# A fitted model's guesses for materials that may not exist (not calculations)

fcc Cu(100)/monoclinic ZnSiO3(100) stack by ML-r2SCAN+rVV10 with HSE06 band edges (remark: this method failed a lab check) => φ_Bn 2.2 eV
cubic LaSe(100)/6H SiC(10-10) stack by ML-r2SCAN+rVV10 with HSE06 band edges (remark: this method failed a lab check) => φ_Bn 1.8 eV